ML-r2SCAN gives Si-doped Al2O3 glass (22 cation % Si) (remark: a learned potential made the glass) a DC dielectric constant of 7.47.
ML-r2SCAN gives arsenic-tellurium-selenium glass (29 at.% As, 48 at.% Te and 23 at.% Se) (remark: a learned potential made the glass) a DC dielectric constant of 22.1.
ML-r2SCAN gives Y-Ge-In-O glass (cation ratio Y:Ge:In = 47:27:26) (remark: a learned potential made the glass) a DC dielectric constant of 15.3.
ML-r2SCAN gives Si37.5Hf2.4O21.1N39.1 glass (remark: a learned potential made the glass) a DC dielectric constant of 7.7.
ML-r2SCAN gives amorphous Sn53Ta38Sb9 oxide (remark: a learned potential made the glass) a DC dielectric constant of 15.6.
ML-r2SCAN predicts that amorphous S77Al13Ge10 oxide (remark: a learned potential made the glass) has a DC dielectric constant of 5.45.
ML-r2SCAN predicts that Si32.2B2.1O62.5N3.3 glass (remark: a learned potential made the glass) has a DC dielectric constant of 3.93.
ML-r2SCAN gives amorphous Hf77Zr23 oxynitride with 25% N (remark: a learned potential made the glass) a DC dielectric constant of 23.7.
ML-r2SCAN predicts that Si0.677B0.323:H glass (7 at.% H, mass density 2.071 g cm⁻³) (remark: a learned potential made the glass) has a DC dielectric constant of 17.1.
ML-r2SCAN predicts that germanium-tellurium-selenium glass (20 at.% Ge, 54 at.% Te and 26 at.% Se) (remark: a learned potential made the glass) has a DC dielectric constant of 18.7.
ML-r2SCAN predicts that Al-Hf-Ti-O glass (cation ratio Al:Hf:Ti = 62:23:15) (remark: a learned potential made the glass) has a DC dielectric constant of 13.4.
ML-r2SCAN gives amorphous Hf35B54O11 at 1.826 g/cm³ (remark: a learned potential made the glass) a DC dielectric constant of 16.0.
ML-r2SCAN predicts that Sr-Nb-O glass (cation ratio Sr:Nb = 51:49) (remark: a learned potential made the glass) has a DC dielectric constant of 15.2.
ML-r2SCAN gives germanium-selenium-sulfur glass (42 at.% Ge, 53 at.% Se and 5 at.% S) (remark: a learned potential made the glass) a DC dielectric constant of 15.2.
ML-r2SCAN predicts that In30.1Al12.3O45.5N12.1 glass (remark: a learned potential made the glass) has a DC dielectric constant of 15.6.
ML-r2SCAN predicts that Ta/Ti-doped Al2O3 glass (16 cation % Ta and 5 cation % Ti) (remark: a learned potential made the glass) has a DC dielectric constant of 10.8.
ML-r2SCAN predicts that aluminum-nitrogen-hydrogen glass (66 at.% Al, 26 at.% N and 8 at.% H, mass density 2.957 g cm⁻³) (remark: a learned potential made the glass) has a DC dielectric constant of 14.7.
ML-r2SCAN predicts that germanium-selenium-sulfur glass (35 at.% Ge, 51 at.% Se and 14 at.% S) (remark: a learned potential made the glass) has a DC dielectric constant of 8.7.
ML-r2SCAN gives amorphous Si79La17B4 oxynitride with 26% N (remark: a learned potential made the glass) a DC dielectric constant of 8.4.
ML-r2SCAN gives amorphous Nb56Ti24Al13Ta7 oxide (remark: a learned potential made the glass) a DC dielectric constant of 21.8.
ML-r2SCAN predicts that Al-Ta-Si-Ba-O glass (cation ratio Al:Ta:Si:Ba = 42:28:17:13) (remark: a learned potential made the glass) has a DC dielectric constant of 10.1.
ML-r2SCAN gives amorphous Si66Ca29Al5 oxynitride with 30% N (remark: a learned potential made the glass) a DC dielectric constant of 8.5.
ML-r2SCAN gives silicon-oxygen-hydrogen glass (57 at.% Si, 8 at.% O and 35 at.% H, mass density 2.213 g cm⁻³) (remark: a learned potential made the glass) a DC dielectric constant of 11.2.
ML-r2SCAN gives amorphous Pd86Si14 oxide (remark: a learned potential made the glass) a DC dielectric constant of 14.2.
ML-r2SCAN predicts that amorphous Ta52Al32Ge16 oxide (remark: a learned potential made the glass) has a DC dielectric constant of 12.1.
ML-r2SCAN gives silver-sulfur-oxygen glass (37 at.% Ag, 17 at.% S and 46 at.% O) (remark: a learned potential made the glass) a DC dielectric constant of 14.1.
ML-r2SCAN gives lead-arsenic-antimony-sulfur glass (39 at.% Pb, 20 at.% As, 23 at.% Sb and 18 at.% S) (remark: a learned potential made the glass) a DC dielectric constant of 33.6.
ML-r2SCAN gives amorphous Cu73Hf18Mg5Nb4 oxide (remark: a learned potential made the glass) a DC dielectric constant of 15.7.
ML-r2SCAN gives B30.9Zr10.1Si5.1O8.1N45.8 glass (remark: a learned potential made the glass) a DC dielectric constant of 11.1.
ML-r2SCAN gives amorphous Al95Si5 oxide (remark: a learned potential made the glass) a DC dielectric constant of 8.3.
ML-r2SCAN gives molybdenum-carbon-hydrogen glass (29 at.% Mo, 49 at.% C and 22 at.% H, mass density 2.213 g cm⁻³) (remark: a learned potential made the glass) a DC dielectric constant of 13.8.
ML-r2SCAN predicts that Al-Zr-Ta-O glass (cation ratio Al:Zr:Ta = 62:35:3) (remark: a learned potential made the glass) has a DC dielectric constant of 14.1.